ML estimates for real and hypothetical materials.

Q: What does ML-DFT-r2SCAN give for U2Pt2Ta in P4/mbm?
A: The longitudinal elastic wave velocity (vl) is 3.51 km s⁻¹.

Q: What does ML-DFT-r2SCAN give for Ga3PdRu in I4mm, #107?
A: The longitudinal elastic wave velocity (vl) is 4.97 km s⁻¹.

Task: estimate the ML-DFT-r2SCAN result for IrO6SrY2 in P21/c, #14.
Answer: longitudinal elastic wave velocity (vl) 5.46 km s⁻¹

Q: What does ML-DFT-r2SCAN give for Al2Zn17 in Cmc21, #36?
A: The longitudinal elastic wave velocity (vl) is 4.53 km s⁻¹.

Q: What does ML-r2SCAN+rVV10 give for CdCl2 in P63mc?
A: The longitudinal elastic wave velocity (vl) is 3.07 km s⁻¹.

Q: What does ML-DFT-r2SCAN give for B4Co3Mg2Ti6 in P4mm, #99?
A: The longitudinal elastic wave velocity (vl) is 7.35 km s⁻¹.

Task: estimate the ML-DFT-r2SCAN result for Y2Mn2Ni15 in P6322.
Answer: longitudinal elastic wave velocity (vl) 5.71 km s⁻¹

Task: estimate the ML-DFT-r2SCAN result for In3NiPt2Y3 in P-62m, #189.
Answer: longitudinal elastic wave velocity (vl) 4.08 km s⁻¹

Task: estimate the ML-DFT-r2SCAN result for B4Ir5Nb in P4/mmm, #123.
Answer: longitudinal elastic wave velocity (vl) 5.85 km s⁻¹

Task: estimate the ML-DFT-r2SCAN result for InNW2 in R-3m, #166.
Answer: longitudinal elastic wave velocity (vl) 4.65 km s⁻¹

Task: estimate the ML-DFT-r2SCAN result for CuInLa in P-62m, #189.
Answer: longitudinal elastic wave velocity (vl) 3.76 km s⁻¹

Q: What does ML-r2SCAN+rVV10 give for Ga2GeTe in I-42d, #122?
A: The longitudinal elastic wave velocity (vl) is 4.33 km s⁻¹.

Q: What does ML-DFT-r2SCAN give for AlBi2S12Sc2Y3 in R3, #146?
A: The longitudinal elastic wave velocity (vl) is 4.98 km s⁻¹.

Q: What does ML-r2SCAN+rVV10 give for Ag2BiNdTe5 in P-4m2, #115?
A: The longitudinal elastic wave velocity (vl) is 3.06 km s⁻¹.

Task: estimate the ML-DFT-r2SCAN result for Sc12V2Ga5Au5 in P213.
Answer: longitudinal elastic wave velocity (vl) 4.67 km s⁻¹

Q: What does ML-DFT-r2SCAN give for In3MgPd in P21/c, #14?
A: The longitudinal elastic wave velocity (vl) is 3.60 km s⁻¹.

Task: estimate the ML-r2SCAN+rVV10 result for AsLa6S2Te3 in C2/m, #12.
Answer: longitudinal elastic wave velocity (vl) 4.37 km s⁻¹

Task: estimate the ML-DFT-r2SCAN result for CeMnSn2 in P-1, #2.
Answer: longitudinal elastic wave velocity (vl) 3.66 km s⁻¹

Task: estimate the ML-DFT-r2SCAN result for Ba2PtGe6 in P-3m1.
Answer: longitudinal elastic wave velocity (vl) 3.65 km s⁻¹

Task: estimate the ML-DFT-r2SCAN result for Mg4MnOs2Si in P-6m2, #187.
Answer: longitudinal elastic wave velocity (vl) 5.19 km s⁻¹

Q: What does ML-DFT-r2SCAN give for SrNbO3 in Imma?
A: The longitudinal elastic wave velocity (vl) is 6.94 km s⁻¹.

Task: estimate the ML-DFT-r2SCAN result for GaIr2Ta in I4/mmm, #139.
Answer: longitudinal elastic wave velocity (vl) 4.85 km s⁻¹

Task: estimate the ML-DFT-r2SCAN result for N2Si2Sn in P-4, #81.
Answer: longitudinal elastic wave velocity (vl) 6.99 km s⁻¹

Q: What does ML-DFT-r2SCAN give for AlAuFe6 in Pm-3, #200?
A: The longitudinal elastic wave velocity (vl) is 5.18 km s⁻¹.

Task: estimate the ML-DFT-r2SCAN result for AgCo4Ni6Pt3Ti5 in P2/m, #10.
Answer: longitudinal elastic wave velocity (vl) 5.57 km s⁻¹

Q: What does ML-DFT-r2SCAN give for Ca2Ga4Ni6Rh2Y3 in P-4m2, #115?
A: The longitudinal elastic wave velocity (vl) is 4.73 km s⁻¹.

Task: estimate the ML-DFT-r2SCAN result for ZrHfSi in P4/nmm.
Answer: longitudinal elastic wave velocity (vl) 5.17 km s⁻¹

Q: What does ML-DFT-r2SCAN give for NbOY in Imm2, #44?
A: The longitudinal elastic wave velocity (vl) is 5.93 km s⁻¹.

Task: estimate the ML-r2SCAN+rVV10 result for As8Ba5Cu2SnZn2 in Pm, #6.
Answer: longitudinal elastic wave velocity (vl) 3.85 km s⁻¹

Task: estimate the ML-DFT-r2SCAN result for Ag2BiO2 in Cc.
Answer: longitudinal elastic wave velocity (vl) 3.03 km s⁻¹

Q: What does ML-DFT-r2SCAN give for FeS2Y in Pnma, #62?
A: The longitudinal elastic wave velocity (vl) is 5.37 km s⁻¹.

Q: What does ML-DFT-r2SCAN give for As3B4Si in I-42m, #121?
A: The longitudinal elastic wave velocity (vl) is 8.08 km s⁻¹.